Machine-learning estimates, not calculations

| formula | system | theory | result |
|---|---|---|---|
| 4H-silicon carbide | gallium–tellurium complex (GaSi–TeSi) | surrogate hybrid DFT (HSE06) | binding energy (positive if they attract) (Ga_Si(-1) + Te_Si(0) → Ga_Si–Te_Si(-1)) 0.13 eV |
| monoclinic hafnium oxide | lithium–copper complex (Li_Hf–Cuᵢ) | estimated hybrid DFT (HSE06) | binding energy (positive if they attract) (Li_Hf(-3) + Cu_i(-1) → Li_Hf–Cu_i(-4)) 0.27 eV |